Estimates, from a fitted model

For each compound: ML-estimated fundamental band gap [electron volts]; ML-estimated volume per atom [Å^3]
Cu0.645Ga0.5781Pr0.0369Ge0.38S2 2.37 20.1
Ag5Li6(BiO2)11 2.44 15.58
K7AlH2Te4O12Br4 3.98 20.2
Bi2Te2.9Se0.1 (R-3m, rhombohedral) 0.19 33.6
ZrTcS2Cl16 2.19 27.4
Sr2GaGeAs (P2_1/m, monoclinic) 0.66 27.5
NaZn2As2HO8 (P-1, triclinic) 4.33 13.13
Ba0.9Hg0.1Te 2.53 40.6
Br3InRb 2.70 35.6
YZn3P3 (P6_3/mmc, hexagonal) 0.82 19.56
Ge0.96Sn0.04S 1.55 21.1
CeCuCl6 2.00 26.6
CsScS2 (R-3m, rhombohedral) 3.16 25.7
CsLuZnS3 3.34 26.2
Ga1.94In0.06CuS3.5 2.35 19.86
Sb3C8O8 2.79 16.63
Pt0.03Zn0.97Rh2O4 2.06 11.07
CsMn2In3O7 2.30 14.43
Na0.2K1.8Se 2.37 34.6
CNF 8.54 15.10
Cs2Zn3Ge2S8 3.46 26.3
Cr0.01PdS0.99O4 2.24 14.09
Sr0.998K2.1Ce0.001PO2.901 3.95 19.24
CsGaSnS4 3.05 29.7